Note: every value here is a machine-learned estimate of the named method's result; none was calculated or measured. Some random noise has been added.

In this work, the binding energy of the complex (neutral pair from neutral constituents, isolated defects minus complex) for F on O's site next to Ti on Sc's site in cubic Sc2O3 (Ia-3) at the ML-hybrid DFT (HSE06) level is about 0.85 eV.
We consider the titanium-vacancy pair (Ti$_{\mathrm{Hf}}$–Va$_{\mathrm{Hf}}$) in ferroelectric orthorhombic hafnium oxide, for which the ML-hybrid DFT (HSE06) complex binding energy for neutral defects (> 0 is attractive) is about 0.2 eV.
The binding energy (positive if they attract) (between neutral defects) that ML-hybrid DFT (HSE06) assigns to Oᵢ–Moᵢ in 3C-SiC (F4̄3m) is 1.6 eV.
The E_bind (isolated defects minus complex) for neutral pair from neutral constituents that ML-hybrid DFT (HSE06) assigns to magnesium-site scandium complexed with oxygen-site bismuth in MgO is about 4.2 eV.
Question: For the Ag_Si–Pt_i center in 4H-carborundum (P63mc), what is the pair binding energy (energy cost of separating the pair) for neutral defects in ML-hybrid DFT (HSE06)? Answer: 4.0 eV.
Within ML-hybrid DFT (HSE06), the binding energy for neutral pair from neutral constituents (positive means attraction) for a complex of substitutional Sc on the W site and interstitial Li in 2H-WSe2 comes to 1.3 eV.
What does ML-hybrid DFT (HSE06) give for the binding energy (positive if they attract) (between neutral defects) of the (Ag_i + Cu_i) complex in cubic zinc(II) sulfide? 0.5 eV.
Q: What is the ML-hybrid DFT (HSE06) E_bind (positive = bound) for neutral defects for the C self-interstitial next to interstitial Nb in 3C-SiC (F4̄3m)? A: about 2.1 eV.
The ML-hybrid DFT (HSE06) data give the pairing energy for neutral defects (energy cost of separating the pair) for the (F$_{\mathrm{i}}$ + Si$_{\mathrm{P}}$) complex in InP as 1.7 eV.
Going by ML-hybrid DFT (HSE06), the neutral-state binding energy for the 1NN complex of an added Nb atom on top of the layer with a single Al adatom in 1L WS2 should be 0.90 eV.
Note on the cobalt–scandium complex (Co<sub>i</sub>–Sc<sub>i</sub>) in ceria (CeO<sub>2</sub>) (#225): association energy (neutral pair from neutral constituents, positive means attraction) with ML-hybrid DFT (HSE06) is about 0.8 eV.
The E<sub>bind</sub> (positive means attraction) for neutral pair from neutral constituents for a substitutional Zn impurity at the B site paired with a H interstitial defect in h-boron nitride, according to ML-hybrid DFT (HSE06), is about 5.08 eV.
